| formula | space group | functional | A^U |
|---|---|---|---|
| Sr2AuZn4Hf3 | No. 115 | ML-r2SCAN meta-GGA | 0.6 |
| Ca2MgSn3Se6 | No. 12 | ML-r²SCAN+rVV10 | 0.8 |
| C14H12CdN8S2 | No. 15 | ML-r²SCAN+rVV10 | 4 |
| Nb2VO6 | No. 12 | ML-r²SCAN+U | 1.5 |
| Rh3CuAl4 | Pmmm | ML-r2SCAN meta-GGA | 1.8 |
| Ca2IrGaN | P4/mmm | ML-r²SCAN+rVV10 | 3 |
| LiSc5Te8 | No. 216 | ML-r2SCAN meta-GGA | 0.6 |
| CaV5NiSb3Ir | No. 99 | ML-r2SCAN meta-GGA | 0.6 |
| Li2MgBr4 | I4/mmm | ML-r²SCAN+rVV10 | 0.5 |
| Ba12W4S3N9 | No. 176 | ML-r2SCAN meta-GGA | 0.21 |
| Ba4AgSn | No. 15 | ML-r2SCAN meta-GGA | 0.6 |
| TeSeO6 | No. 129 | ML-r2SCAN meta-GGA | 2.5 |
| Tl(ClO3)3 | No. 148 | ML-r²SCAN+rVV10 | 1.5 |
| TiNi4Pd | No. 216 | ML-r2SCAN meta-GGA | 0.04 |
| BaZnMnF6 | No. 149 | ML-r²SCAN+U | 1.4 |
| Sr4SiP | No. 123 | ML-r2SCAN meta-GGA | 0.8 |
| CaRh2Si2 | No. 139 | ML-r2SCAN meta-GGA | 0.27 |
| AcMo6Se8 | No. 148 | ML-r2SCAN meta-GGA | 1.1 |
| FrVSn4B2Ir3 | No. 99 | ML-r²SCAN+rVV10 | 1.6 |
| Ba2Pt3AuMg4 | P3m1 | ML-r2SCAN meta-GGA | 0.20 |
| Nb3Mn3Rh2 | No. 155 | ML-r2SCAN meta-GGA | 0.22 |
| Ag2In8Al | C2/m | ML-r2SCAN meta-GGA | 2.2 |
| Cr3CoP4 | No. 6 | ML-r2SCAN meta-GGA | 0.4 |
| Ti3Cu2Zn | No. 64 | ML-r2SCAN meta-GGA | 1.5 |